Rough figures, taken from calculations and perturbed at random

θ-Al2O3, Si–vacancy defect pair (Si_{Al}–v_{Al}) | approximate HSE06 hybrid DFT (remark: the host may rearrange around Si_Al–v_Al(-1)) | pair binding energy (isolated defects minus complex) for Si_{Al} (q = +1) + v_{Al} (q = -2) -> (Si_{Al}-v_{Al}) (q = -1): 0.82 eV
zinc-blende GaAs (F-43m), As on Ga's site next to As on Ga's site | approximate HSE06 hybrid DFT | pair binding energy (isolated defects minus complex) for p-type limit, EF = Ev: -1.07 eV
wurtzite GaN (P63mc), In on Ga's site next to interstitial N | approximate HSE06 hybrid DFT | pair binding energy (isolated defects minus complex) for In_{Ga} (q = 0) + N_{i} (q = 0) -> (In_{Ga}-N_{i}) (q = 0): -0.19 eV
beta-Ga2O3, Si–Zn defect pair (Si_{Ga}–Zn_{Ga}) | approximate HSE06 hybrid DFT | pair binding energy (isolated defects minus complex) for n-type limit, EF = Ec: 0.38 eV
4H-SiC (P63mc), Si on C's site next to vanadium (V, which isn't a vacancy) on Si's site | approximate HSE06 hybrid DFT | pair binding energy (isolated defects minus complex) for p-type limit, EF = Ev: 1.54 eV
Si-I, As–Ni defect pair (As_{Si}–Ni_{i}) | approximate HSE06 hybrid DFT (remark: As_Si–Ni_i(0) is lower with its parts further apart) | pair binding energy (isolated defects minus complex) for neutral pair from neutral constituents: 0.02 eV
monoclinic ZrO2 (P21/c), Ti on Zr's site next to a vacancy of Zr | approximate HSE06 hybrid DFT (remark: the host may rearrange around Ti_Zr–v_Zr(0); Ti_Zr–v_Zr can rearrange into a lower defect; the host may rearrange around v_Zr(0); v_Zr can rearrange into a lower defect) | pair binding energy (isolated defects minus complex) for neutral pair from neutral constituents: 0.5 eV
cubic O3Y2 (Ia-3, No. 206), O–O defect pair (O_{i}–O_{i}) | approximate HSE06 hybrid DFT | pair binding energy (isolated defects minus complex) for neutral pair from neutral constituents: 0.1 eV
HfSiO4 (I41/amd), P on Si's site next to a vacancy of Hf | approximate HSE06 hybrid DFT (remark: P_Si–v_Hf can rearrange into a lower defect) | pair binding energy (isolated defects minus complex) for neutral pair from neutral constituents: 5.71 eV
cubic O3Sc2 (Ia-3, No. 206), Zr–Zr defect pair (Zr_{Sc}–Zr_{Sc}) | approximate HSE06 hybrid DFT | pair binding energy (isolated defects minus complex) for Zr_{Sc} (q = -1) + Zr_{Sc} (q = 0) -> (Zr_{Sc}-Zr_{Sc}) (q = -1): 0.19 eV
CaF2 (Fm-3m, No. 225), vacancy–vacancy defect pair (v_{Ca}–v_{Ca}) | approximate HSE06 hybrid DFT (remark: v_Ca–v_Ca(-4) may not be converged) | pair binding energy (isolated defects minus complex) for v_{Ca} (q = -2) + v_{Ca} (q = -2) -> (v_{Ca}-v_{Ca}) (q = -4): -2.15 eV
GaInO4Zn (P2/m, No. 10), F–Li defect pair (F_{O}–Li_{Zn}), modeled as an ordered alloy | approximate HSE06 hybrid DFT | pair binding energy (isolated defects minus complex) for F_{O} (q = +1) + Li_{Zn} (q = 0) -> (F_{O}-Li_{Zn}) (q = +1): -0.18 eV